formula	symmetry	functional	ωp [eV]
Y₄SbAs₂Se	P2/m, monoclinic	ML-r²SCAN+rVV10	3.8
NbZr₃Sr₃N₈	R3̄m, rhombohedral	ML-r2SCAN meta-GGA	2.2
Mn₂SiGePd₁₀	C2/m, monoclinic	ML-r2SCAN meta-GGA	3.5
Ir₂MnCr	P4₂/mmc, tetragonal	ML-r2SCAN meta-GGA	4.4